Estimates, from a fitted model

ML-estimated bandgap [electronvolts]
GaAs$_{0.15}$P$_{0.85}$ | 2.12
tetragonal Ti$_{0.03}$Te$_{0.97}$O$_2$ (space group P4$_1$2$_1$2) | 3.37
Rb3Ta3Bi2O12 | 3.33
Be$_2$TeSe | 3.09
Cd0.94Bi0.06O | 2.59
NaYTe$_2$ | 2.29
Re$_4$As$_6$Se$_{2.1}$S$_{0.9}$ | 0.79
K0.1Na0.9SbF6 | 4.79
C$_2$Se$_2$SCl | 2.43
Li$_{0.86}$Na$_{0.14}$InSe$_2$ | 2.60
Ce$_2$Ga$_2$MgSe$_{16}$Ti$_4$ | 0.68
orthorhombic Cs$_2$HgH$_4$S$_2$O$_2$ (space group Cccm) | 3.01
TiSeO$_5$ | 3.29
RbTiAgTe3 | 0.20
rhombohedral Hf$_2$Sb$_2$Ru$_3$ (space group R3m) | 0.55
Ge$_{0.2}$Sr$_{0.8}$Se | 2.32